According to ML-r2SCAN, amorphous (HfO2)0.586(Ta2O5)0.274(WO3)0.14 (remark: a learned potential made the glass) has a static dielectric constant of 17.0.
According to ML-r2SCAN+rVV10, Ru(0001) on TiAl-ended Ti3AlC(001) (antiperovskite structure) (remark: this method failed a lab check) has a work of interfacial separation per unit area of 4.39 J/m^2.
According to ML-r2SCAN, hexagonal SmKO2 (No. 194) has a static dielectric constant κ of 14.5.
At the ML-r2SCAN+rVV10 level, orthorhombic Ga2AgMn5 (No. 38) shows a formation energy from the elements of -0.11 eV/atom.
At the ML-r2SCAN level, rhombohedral ScCaCF (No. 166) shows an estimated electronic band gap of 1.10 eV.
At the ML-r2SCAN level, amorphous Mo45B55 (at.%) (remark: a learned potential made the glass) shows an E_form of -0.10 eV/atom.
According to ML-r2SCAN, orthorhombic BaCN2 (barium cyanamide) (No. 58) has an ε∞ (r2SCAN) of 3.20.
According to ML-r2SCAN, Cr-doped Ta at 800 K has a segregation free energy at grain boundaries (ΔF_seg) of -0.61 eV.
According to ML-r2SCAN, the interchange of one Al atom and one Au atom in rhombohedral AlAuY (No. 148) (charge: 0) has a formation energy of a pair of neighbouring anti-site defects of 0.87 eV.
At the ML-r2SCAN level, V_Zr[0] in tetragonal PdZr4P (No. 124) (Zr-rich) shows a ΔEf of 2.90 eV.
According to ML-r2SCAN+rVV10 with HSE06 band edges, cubic Pt(100) on top of tetragonal ZnIn2Te4(100) (remark: this method failed a lab check) has an n-type barrier height of 1.11 eV.
At the ML-r2SCAN level, rhombohedral Ta5Ti3C4 (No. 160) shows an estimated electronic band gap of 0.00 eV.
According to an ML model of the study of a defect (r2SCAN, against HSE06's band edges), V_Li in tetragonal LiGaTe2 (lithium gallium telluride) (No. 122) (remark: further charges may be stable) has an energy of formation of the defect with the Fermi energy at the gap centre, in the growth limit that favours it of 0.06 eV.
At the ML-r2SCAN level, V_P[0] in orthorhombic MnY7Si3P2O3 (No. 65) (P-rich) shows a ΔEf of 3.66 eV.
According to ML-r2SCAN, the (11-23) surface of Rh3OP (R-3) has a surface formation energy of 1.44 J/m^2.
At the ML-r2SCAN+U level, triclinic VIn2ZnO6 (No. 1) shows a shear modulus of 63 GPa.
At the ML-HSEsol level, monoclinic Zn2Cd2O3Se (No. 5) (remark: without LO-TO splitting) shows a highest optical phonon frequency at Γ of 514 cm⁻¹.
According to ML-HSE06, F on O's site in SrMg4O5 (Cmcm) (remark: further charges may be stable) has a donor level (1+/0) above Ev of 5.17 eV.
At the ML-r2SCAN level, Hf2Ni on InAs(110) shows a specific interface energy γi of -0.11 J/m^2.
At the ML-r2SCAN level, tetragonal AgNi3Ca4 (No. 123) shows a bulk modulus B of 47.5 GPa.
At the ML-HSE06 level, orthorhombic Ta2CaLi2O7 (No. 63) shows a formation energy from the elements of -2.89 eV/atom.
According to ML-r2SCAN, orthorhombic WNiNbTa5 (No. 43) has a shear modulus of 81 GPa.
At the ML-r2SCAN+rVV10 level, rhombohedral Ni12InSb10Se13 (No. 160) shows a bulk modulus B of 86 GPa.
At the ML-r2SCAN+rVV10 with HSE06 band edges level, P-4m2 AlGaAs2(001) [zincblende (100)] on Pca21 CoAsS(010) shows a VBO (AlGaAs2 relative to CoAsS) of 0.51 eV.